# A fitted model's guesses for real and hypothetical materials (not calculations)

Calculations on the SnO2(100)/Sr3As4(110) interface, lattice match 3 with ML-r2SCAN+rVV10 with HSE06 band edges yield a valence band step from Sr3As4 to SnO2 of -3.05 eV.
Calculations on the BaAl2O4(0001)/Bi2O2Se(103) interface with ML-r2SCAN+rVV10 with HSE06 band edges yield a valence band step from Bi2O2Se to BaAl2O4 of -1.95 eV.
Calculations on the AgCl(110)/VFeSb(110) interface with ML-r2SCAN+rVV10 with HSE06 band edges yield a valence band step from VFeSb to AgCl of -1.45 eV.
Calculations on the ThO2(110)/rhombohedral LaAlO3(01-12) interface with ML-r2SCAN+rVV10 with HSE06 band edges yield a valence band step from LaAlO3 to ThO2 of -0.82 eV.
With ML-r2SCAN+rVV10 with HSE06 band edges, we obtain for the ScPtSb(100)/Xe(100) interface, lattice match 2 a valence band step from Xe to ScPtSb of 4.94 eV.
Calculations on Immm LiC(112) on P63/mmc GaS(0001), fit 2 with ML-r2SCAN+rVV10 with HSE06 band edges yield a valence band step from GaS to LiC of -0.62 eV.
With ML-r2SCAN+rVV10 with HSE06 band edges, we obtain for the LaN(100)/trigonal SiO2(10-10) interface a valence band step from SiO2 to LaN of 3.29 eV.
Calculations on the AsS2(100)/CaSnF6(01-12) interface with ML-r2SCAN+rVV10 with HSE06 band edges yield a valence band step from CaSnF6 to AsS2 of 5.35 eV.
Calculations on the Si(110)/hexagonal BN(0001) interface with ML-r2SCAN+rVV10 with HSE06 band edges yield a valence band step from BN to Si of 1.50 eV.
With ML-r2SCAN+rVV10 with HSE06 band edges, we obtain for the NaMgAs(101)/WS2(0001) interface a valence band step from WS2 to NaMgAs of 0.98 eV.
With ML-r2SCAN+rVV10 with HSE06 band edges, we obtain for the Cu2ZnSiS4(010)/Cs2S3(010) interface a valence band step from Cs2S3 to Cu2ZnSiS4 of -1.00 eV.
With ML-r2SCAN+rVV10 with HSE06 band edges, we obtain for the KAlF4(001)/Li3Sb(100) interface a valence band step from Li3Sb to KAlF4 of -7.19 eV.
Calculations on Pm-3m PbTiO3(110) on Pa-3 MgSe2(100) with ML-r2SCAN+rVV10 with HSE06 band edges yield a valence band step from MgSe2 to PbTiO3 of -1.40 eV.
With ML-r2SCAN+rVV10 with HSE06 band edges, we obtain for the InP(110)/Ba3P4(010) interface a valence band step from Ba3P4 to InP of -0.64 eV.
With ML-r2SCAN+rVV10 with HSE06 band edges, we obtain for the BeO(10-10)/InGaO3(0001) interface a valence band step from InGaO3 to BeO of 0.29 eV.
Calculations on the AlAs(110)/Ba3Nb2O8(01-12) interface, lattice match 2 with ML-r2SCAN+rVV10 with HSE06 band edges yield a valence band step from Ba3Nb2O8 to AlAs of 3.24 eV.
With ML-r2SCAN+rVV10 with HSE06 band edges, we obtain for the MgF2(100)/DyNiSb(100) interface (remark: 4f levels left out) a valence band step from DyNiSb to MgF2 of -7.24 eV.
Calculations on the La2Si2O7(001)/Te2O5(001) interface with ML-r2SCAN+rVV10 with HSE06 band edges yield a valence band step from Te2O5 to La2Si2O7 of 0.09 eV.
Calculations on the BaMgF4(010)/BaO(100) interface, lattice match 2 with ML-r2SCAN+rVV10 with HSE06 band edges yield a valence band step from BaO to BaMgF4 of -5.26 eV.
With ML-r2SCAN+rVV10 with HSE06 band edges, we obtain for the OsSi(110)/Bi2Al4O9(001) interface a valence band step from Bi2Al4O9 to OsSi of 2.44 eV.
With ML-r2SCAN+rVV10 with HSE06 band edges, we obtain for the BaF2(111)/CdAs2(110) interface a valence band step from CdAs2 to BaF2 of -5.15 eV.
With ML-r2SCAN+rVV10 with HSE06 band edges, we obtain for the CaO(100)/AgGaTe2(110) interface a valence band step from AgGaTe2 to CaO of -1.68 eV.
Calculations on the Ca2Ge(100)/SnO2(100) interface with ML-r2SCAN+rVV10 with HSE06 band edges yield a valence band step from SnO2 to Ca2Ge of 3.67 eV.
With ML-r2SCAN+rVV10 with HSE06 band edges, we obtain for Fm-3m ScN(100) on P2/c ScNbO4(010) a valence band step from ScNbO4 to ScN of 3.20 eV.